All values below are estimates from a machine-learned model of what the named method would give, not calculations or measurements. Some random noise has been added.

In the case of Ni(001) bonded to Y2SiO5(-111) (X2 oxyorthosilicate type) with chlorine impurities at 1.2e15 cm⁻² in between (remark: this method failed a lab check: a work of adhesion's change between two substrates), the separation energy per unit area (after relaxation, impurity kept on the side that minimizes the energy) from ML-estimated r2SCAN+rVV10 is 0.99 J/m².
For the relaxed separation work (lower of the values for leaving the impurity on the film or on the substrate) for the Cu(111)/LaScO3(100) (orthorhombic perovskite type) junction incorporating 3/4 ML of fluorine (remark: not checked against measurements), the ML-estimated r2SCAN value is about 1.4 J/m².
In this work, the impurity-modified work of separation for a film of Ni(111) on Ta-ended TaN(0001) (ε-TaN structure) with 4.3 hydrogen atoms per square nanometre at the interface (remark: not checked against measurements) at the ML-estimated r2SCAN level is about 4.36 J/m².
The short answer is that the ML-estimated r2SCAN+rVV10 work of separation (relaxed separated slabs minus the joined interface, per unit area, with the impurity on its preferred side) for an interface holding an amount of zirconium equivalent to 0.82 ML between Au(111) and LiNbO3(11-20) (lithium niobate type) (remark: this method failed a lab check: a work of adhesion's change between two substrates) is about 2.6 J/m².
This section concerns the Re(0001)/TiC(110) (rock salt type) junction incorporating 13.6 atoms/nm² of carbon (remark: not checked against measurements), whose impurity-modified work of separation in ML-estimated r2SCAN is about 4.5 J/m².
As for Sb(0001) on Zr-ended ZrB2(0001) (aluminium diboride type) with boron impurities at 9.6e14 cm⁻² where the two meet (remark: not checked against measurements), the impurity-modified work of separation with ML-estimated r2SCAN comes out at 1.5 J/m².
At the ML-estimated r2SCAN level, the work of separation for an overlayer of Ca(111) on N-ended Ta2N(11-21) (ε-Fe2N type) with boron at a coverage of 1.75 ML at the buried interface (remark: not checked against measurements) is about 1.5 J/m².
ML-estimated r2SCAN film-substrate work of separation (including relaxation, with the impurity remaining on the surface where it is more stable) for TiAl(101) on Ti-ended Ti5Si3(0001) (Mn5Si3 type) with boron at 8.4 atoms per nm² where the two meet (remark: not checked against measurements): about 3.5 J/m².
The interfacial work of separation (both surfaces relaxed, impurity retained by the one that binds it more strongly) that ML-estimated r2SCAN assigns to W(110) in contact with ZrO2(101) (tetragonal zirconia structure) across an interface containing silicon impurities at 2.9e14 cm⁻² (remark: not checked against measurements) is 0.9 J/m².
In the case of Ga(010) bonded to SiC(11-20) (4H structure) with 1.38 ML of hydrogen in between (remark: not checked against measurements), the work of adhesion (energy per area to part the interface into relaxed surfaces, leaving the impurity where the energy is lower) from ML-estimated r2SCAN is about 1.0 J/m².
Next is IrO2(100) (rutile type) coated with W(110), with oxygen at a dose of 8.3e14 cm^-2 at the boundary (remark: not checked against measurements), where ML-estimated r2SCAN puts the relaxed separation work at 1.2 J/m².
Using ML-estimated r2SCAN+rVV10, we find that the separation energy per unit area (after relaxation, impurity kept on the side that minimizes the energy) for Rh(111) on BeAl2O4(100) (olivine type) with hydrogen at a dose of 4.1e14 cm^-2 where the two meet (remark: this method failed a lab check: a work of adhesion's change between two substrates) is about 1.6 J/m².
Result for a layer of Sn(100) on a substrate of PtSi(210) (MnP type) with 6.5e14 atoms/cm² of fluorine sandwiched between them (remark: not checked against measurements), ML-estimated r2SCAN level, interfacial work of separation (both surfaces relaxed, impurity retained by the one that binds it more strongly): about 0.2 J/m².
ML-estimated r2SCAN predicts the relaxed adhesion energy (work per area to split the interface, minimized over which surface keeps the impurity) for a film of Sb(0001) on RuB2(110) (ruthenium diboride type) with chlorine at a dose of 8.3e14 cm^-2 at the interface (remark: not checked against measurements) to be 0.1 J/m².
The relaxed work of separation (impurity left on the energetically preferred surface) that ML-estimated r2SCAN assigns to ZnO(10-10) (wurtzite type) covered first with oxygen at 9.0 atoms per nm² and then with Pt(111) (remark: not checked against measurements) is 0.4 J/m².
The relaxed work of separation for TiAl(101) bonded to Al-ended V2AlC(0001) (211 MAX type) with oxygen at 10.9 atoms per nm² in between (remark: not checked against measurements), according to ML-estimated r2SCAN, is 0.8 J/m².
